Estimates from a network trained on simulations for materials that may not exist.

Mn3Sn4BiSb3Te in Fddd, (110) surface / ML-DFT-r2SCAN / vacuum work function: 4.38 eV
Sc5Nb7B7Rh16 in P3221, (10-11) surface / ML-DFT-r2SCAN / vacuum work function: 3.98 eV